Estimates, from a fitted model

Table. ML-estimated phonon thermal conductivity [W/m·K].
CoBiO2 9
Co0.6432Fe0.0268S2 14
Ag3GaP7 1.8
Ba3InSb3 0.74
HCdInSe3 2.0
SrBi2Zn2 1.8
PbSb4Te7 1.0
Sb3Pd 2.3
Ba2SnF5 1.2
BeSnAs2 17
As2BeMn2 7.1
HgNa2SnTe4 0.33
Ho11.41Ce4.89Ta0.6Co68.9Cu14.2 5.2
Ca0.8Yb0.2Zn2Sb2 (No. 164) 1.6
Zr5AlSb3 4.7
InCu0.7Ag0.3Te2 2.1